Compound; Symmetry; System; Theory; Remark; Result
hexagonal WN(10-10)/tetragonal HgCdTe2(001) [zincblende (100)] stack; -; -; ML-r²SCAN+rVV10 with HSE06 band edges; this method failed a lab check; n-type SBH 0.2 eV
TlYCl4; Fddd, no. 70; (011) surface plane; ML-r2SCAN meta-GGA; -; E_surf 0.1 J/m^2
IrSbS; Pbca, no. 61; -; ML-r2SCAN meta-GGA; -; hole effective mass 0.7 mₑ
Na2LaMgTcH6; P-1; (101) surface, from the bulk band edges; ML-r2SCAN meta-GGA; -; ionization energy 3.1 eV
CaZnVF6; P-31c, no. 163; -; ML-r²SCAN+U and HSE06; -; static k value 6.3
AcBO3; P2_1/m, no. 11; -; ML-HSE06 hybrid DFT; -; predicted band gap E_g 5.9 eV
ScPt/AlN(000-1); -; -; ML-r²SCAN with HSE06 band edges; this method failed a lab check; n-type SBH 2.3 eV
orthorhombic CaTiO3(010)/rhombohedral Ga7Te10(01-12) heterointerface; -; -; ML-r²SCAN+rVV10 with HSE06 band edges; -; valence band offset ΔE_v (positive if lower in Ga7Te10) -2.8 eV
BaCu2S2; I41/amd; -; ML-r²SCAN and r²SCAN+rVV10; -; static k value 11
Ca2CoGe2O7; P-42_1m, no. 113; (111) surface plane, from the bulk band edges; ML-r²SCAN+U; -; ionization energy 5.5 eV
Sr3Ca3Pb8S14; Pm, no. 6; -; ML-r²SCAN+rVV10; -; modulus of elasticity in shear 31 GPa
Li2Pt3; P6_3/mmc, no. 194; -; ML-r2SCAN meta-GGA; -; ΔE_f -0.5 eV atom⁻¹
Nb3V9ZnMo3O32; P-1; -; ML-r²SCAN+U; -; average electron effective mass 5 mₑ
melt-quenched amorphous LaBaOx (La:Ba = 72:28); -; -; ML-r²SCAN+rVV10; a learned potential made the glass; density 5.9 g/cm³
Hf4SbMoAsC3; Cmmm, no. 65; -; ML-r2SCAN meta-GGA; -; K_0 169 GPa
K2C4O2Se2·2H2O; P2_1/c, no. 14; -; ML-r²SCAN+rVV10; -; average electron effective mass 2.1 mₑ
amorphous SiO2/HfO2 with a mixed-oxide dipole layer (75% In, 25% Ta); -; -; ML-r2SCAN meta-GGA; "a learned potential made the glass; this method failed a lab check; the HfO2 is largely crystalline"; ΔV_T -0.12 V
Ca5Zn4Ga; P4/mmm, no. 123; -; ML-r2SCAN meta-GGA; -; modulus of elasticity in shear 25 GPa
junction between β-(AlxGa1−x)2O3 (x = 0.25) and β-(AlxGa1−x)2O3 (x = 0.625) on β-Al0.25In0.5Ga1.25O3(010); -; -; an ML model of a dielectric-dependent hybrid + SOC; this method failed a lab check; valence band offset ΔE_v (positive if lower in β-Al1.25Ga0.75O3) 0.2 eV
Zr6Co4IrRh; Cmmm, no. 65; -; ML-r2SCAN meta-GGA; -; K_0 154 GPa
BaMgAl2CuO6; P2_1/c, no. 14; -; ML-r²SCAN and HSE06; -; static k value 10
Re3Ir/HfO2; -; -; ML-r2SCAN meta-GGA; a learned potential made the glass; unrelaxed work of separation 2.5 J/m^2
MgPd5Au2; Pbam, no. 55; (010) surface plane; ML-r2SCAN meta-GGA; -; work function Φ 4.9 eV
HgCo2F6; P4_2/mnm, no. 136; (110) surface plane; ML-r2SCAN meta-GGA; -; ionization energy 6.1 eV
Gd12Ta3PO28; C2/m, no. 12; -; ML-r²SCAN+U; -; static k value 21
Ga3Cu/ZrO2; -; -; ML-r2SCAN meta-GGA; a learned potential made the glass; unrelaxed work of separation 0.7 J/m^2
CaNi3Se4; Pm-3n, no. 223; -; ML-r2SCAN meta-GGA; -; ΔE_f -0.7 eV atom⁻¹
LuTi/Al2O3; -; -; ML-r2SCAN meta-GGA; "a learned potential made the glass; this method failed a lab check"; effective work function of the metal on the dielectric 3.4 eV
amorphous Al56B19Ca18Si7 oxide; -; -; ML-r²SCAN+rVV10; a learned potential made the glass; density 2.8 g/cm³
Rb2PdF6; Fm-3m, no. 225; O_F; ML-r²SCAN with HSE06 band edges; further charges may be stable; trap level E_t − E_v (0/-1) 4.2 eV
NiTeSe2; P2_1/c, no. 14; -; ML-r²SCAN+rVV10; -; ΔE_f -0.2 eV atom⁻¹
melt-quenched amorphous Sr-Si-O-N (cation ratio Sr:Si = 57:43, N/(N+O) = 0.2); -; -; ML-r2SCAN meta-GGA; a learned potential made the glass; predicted electronic gap counting tail states 2.9 eV